Machine-learning estimates for possibly hypothetical materials (not first-principles results):

With ML-r²SCAN, we obtain for monoclinic CaAu₄In₅ [C2/m] a bulk modulus B of 71 GPa.
Calculations on SrZnGaSi3S3 [P2/m] with ML-HSE06 yield a predicted bandgap of 1.14 eV.
With ML-r²SCAN, we obtain for crystalline Nb3ZrN4 on amorphous HfO2 (remark: a learned potential made the glass; this method failed a lab check) an effective gate work function φm,eff of 3.58 eV.
Calculations on the β-Ga₀.₇₅Al₁.₂₅O₃/β-Al₁.₅In₀.₂₅Ga₀.₂₅O₃ heterojunction on β-Al₁.₅In₀.₅O₃(2̄01) with an ML model of a dielectric-dependent hybrid + SOC (remark: this method failed a lab check) yield a conduction band offset ΔEc (positive if lower in the first layer) of 0.00 eV.
With ML-r²SCAN, we obtain for amorphous As86Ti14 oxynitride with 22% N (remark: a learned potential made the glass) a predicted band gap Eg including band-tail states of 2.14 eV.
Calculations on As₀.₁₂Sb₀.₃₅Se₀.₅₃ glass with ML-r2SCAN with HSE06's shift (remark: a learned potential made the glass; this method failed a lab check) yield a predicted band gap energy by the Tauc method of 1.22 eV.
Calculations on Mg on Sc's site in Sc2Si2O7 [C2/m] with ML-r2SCAN with HSE06 band edges (remark: further charges may be stable) yield a (0/1−) thermodynamic transition level above the valence band edge of 1.56 eV.
With ML-r²SCAN, we obtain for tetragonal Au₅Zn₄Al [P4/mmm] a ΔHf of -0.24 eV atom⁻¹.
Calculations on triclinic C₁₂H₂₄Ca₂ZnN₆O₂₄ [P1̄] with ML-r2SCAN+U+rVV10 yield a shear modulus G of 11.9 GPa.
Calculations on rhombohedral Pr₆MoO₁₂ [R3̄] with ML-r²SCAN yield a ΔHf of -3.37 eV atom⁻¹.
Calculations on the Al₀.₄₃₇₅Ga₀.₅₆₂₅As₀.₂₅Sb₀.₇₅/Ga₀.₈₇₅Al₀.₁₂₅Sb heterojunction on AlAs₀.₀₆₂₅Sb₀.₉₃₇₅(001) with ML-HSE06 + SOC (remark: this method failed a lab check) yield a conduction band offset ΔEc (positive if lower in the first layer) of -0.06 eV.
With ML-r²SCAN, we obtain for tetragonal Mg₂CdZnS₄ [I4̄] a ΔHf of -1.26 eV atom⁻¹.
With ML-r²SCAN, we obtain for a Bi₃Ba gate electrode on a-SiO₂ (remark: a learned potential made the glass; this method failed a lab check) an effective gate work function φm,eff of 3.18 eV.
With ML-r²SCAN, we obtain for LaGaAl [P-6m2] an intraband plasma frequency of 3.98 eV.
Calculations on Mg3CuGa2 [Pnma] with ML-r²SCAN yield a predicted bandgap of 0.00 eV.
Calculations on Nd2V2O7 [Fd-3m] with ML-r2SCAN+U (remark: without LO-TO splitting) yield a highest Γ-point phonon frequency of 723 cm-1.